These calculated values have been blurred a little, so none is exact

monoclinic zirconium oxide, Sr_Zr-Al_Zr associate | approximate HSE06 (remark: the host may rearrange around Al_Zr–Sr_Zr(0); the host may rearrange around Sr_Zr(0)) | association energy for neutral pair from neutral constituents (positive if bound): 1.34 eV
baddeleyite-type hafnium dioxide, V_O-Y_Hf associate | approximate HSE06 | association energy for neutral pair from neutral constituents (positive if bound): 4.25 eV